Machine-learning estimates for possibly hypothetical materials

## NaGa$_{4}$Ag$_{3}$Mo$_{8}$O$_{32}$ [Cc, No. 9]
ML-GGA-PBEsol results
formation energy from the elements: -1.78 eV atom⁻¹

## indium phosphide (110)–yttrium dodecaboride interface
ML-r2SCAN meta-GGA results
areal energy density of the interface: 1.63 J/m^2

## amorphous Al56Mo29Mg15 oxide
ML-r2SCAN with HSE06's shift results
remark: a learned potential made the glass; this method failed a lab check
predicted E$_{Tauc}$: 4.09 eV

## Hf$_{2}$N$_{2}$O [P$\bar{3}$m1, No. 164], Al$_{\mathrm{Hf}}$ defect
ML-HSE06 hybrid DFT results
remark: further charges may be stable
transition level ε(+1/0) measured from the VBM: 0.05 eV

## germanium(111)–PdSn$_{3}$ interface
ML-r2SCAN with HSE06 band edges results
remark: this method failed a lab check
n-type Schottky barrier height: 0.68 eV

## GeSbTe glass (atomic ratio Ge:Sb:Te = 17:41:42)
ML-r2SCAN+rVV10 results
remark: a learned potential made the glass
tensile modulus: 25.4 GPa

## ordered NaTa$_{0.5}$Nb$_{0.5}$O$_{3}$ [R3, No. 146], Nb and Ta on each other's sites, charge: 0
ML-r2SCAN meta-GGA results
energy required to interchange two atoms on nearby lattice sites: 0.03 eV

## K$_{4}$Nb$_{3}$SI$_{3}$Cl$_{8}$ [P$\bar{1}$, No. 2]
ML-r2SCAN+rVV10 results
average lattice thermal conductivity κ$_{L}$ at room temperature without isotope scattering (Boltzmann transport equation, r2SCAN): 0.60 W m⁻¹ K⁻¹

## AcHgPO [P4/nmm], temperature: 300
ML-r2SCAN meta-GGA results
average lattice thermal conductivity κ$_{L}$ at room temperature without isotope scattering (Boltzmann transport equation, r2SCAN): 3.4 W m⁻¹ K⁻¹

## CuInSiS4 [I-4], Mg on In's site
ML-r2SCAN with HSE06 band edges results
remark: further charges may be stable
transition level ε(0/-1) measured from the VBM: 0.51 eV

## tungsten disulfide monolayer/Cu$_{3}$Au(111)
ML-r2SCAN+rVV10 results
unrelaxed interfacial cleavage energy: 0.71 J/m^2

## Zr3Ga2 on Si(110)
ML-r2SCAN with HSE06 band edges results
remark: this method failed a lab check
n-type Schottky barrier height: 0.31 eV